Estimates, from a fitted model

Columns: ML-estimated Debye temperature [K]; ML-estimated volume per atom [Å³]; ML-estimated incompressibility [GPa]
Lu<sub>0.81</sub>Sc<sub>0.19</sub>MnSi | 358 17.26 112
Na<sub>0.88</sub>Ta<sub>3</sub>O<sub>1.28</sub>N<sub>2.72</sub> | 390 11.50 237
Ca<sub>3</sub>As<sub>4</sub>Pd<sub>2</sub> | 268 21.3 66
Tm<sub>4</sub>As<sub>3</sub> (No. 220) | 254 23.3 89
Sr<sub>4</sub>Al<sub>5</sub> | 297 29.3 38.0
AlTe<sub>3</sub> | 164 32.4 19.8
Li<sub>2</sub>Ca<sub>0.96</sub>Ba<sub>0.04</sub>Si (No. 59) | 443 20.7 36.1
Cu<sub>4</sub>NiAg | 309 12.50 142
CeAuBi | 180 27.0 72
B2 Fe2 Sm1 (No. 139) | 464 12.45 118
Zr<sub>0.8987</sub>Hf<sub>0.0473</sub>Gd<sub>3.934</sub>Al<sub>8</sub> | 359 20.9 79
Fm-3m Y23Gd6 | 211 32.7 39.6
Cr<sub>2</sub>GeB | 565 10.99 185
Mn<sub>3</sub>Si<sub>2</sub>Se<sub>6</sub> | 200 22.9 35.8
MnC4S4 | 210 21.5 15.8
HfIn3Sb5 | 209 26.6 59